Machine-learning estimates, not calculations

## Fd-3m PrMg2(110) on Fd-3m C(110)
ML-predicted r²SCAN+rVV10 results
remark: this method failed a lab check: work of separation
work of separation per unit area: 3.55 J/m^2

## hexagonal MoC(10-10) on hexagonal TaSi2(10-11)
ML-predicted r²SCAN+rVV10 results
work of separation per unit area: 4.2 J/m^2

## P6/mmm ThIr5(10-10) on Pnma Pt2Ge3(001)
ML-predicted r²SCAN+rVV10 results
work of separation per unit area: 3.19 J/m^2

## orthorhombic Ti6Ge5(010) on tetragonal SnO(001)
ML-predicted r²SCAN+rVV10 results
remark: this method failed a lab check: work of separation
work of separation per unit area: 0.92 J/m^2

## hexagonal Be(0001) on α-SeO2(100)
ML-predicted r²SCAN+rVV10 results
remark: this method failed a lab check: work of separation
work of separation per unit area: 1.44 J/m^2

## Pm-3m ThTe(100) on Fm-3m Ir2P(100)
ML-predicted r²SCAN+rVV10 results
work of separation per unit area: 6.33 J/m^2

## fcc Cu(100) on hexagonal TaB2(10-11)
ML-predicted r²SCAN+rVV10 results
work of separation per unit area: 2.89 J/m^2

## R-3m KLaS2(10-14) on Pnma GaO2H(100)
ML-predicted r²SCAN+rVV10 results
work of separation per unit area: 0.66 J/m^2